Neural-network predictions for known or invented materials

With ML-r²SCAN+rVV10, we obtain for 1L SnS2 supported on TaC (100) an unrelaxed interfacial cleavage energy of 1.32 J m-2.
Calculations on 1L SnS supported on CoSi2 (110) with ML-r²SCAN+rVV10 yield an unrelaxed interfacial cleavage energy of 1.46 J m-2.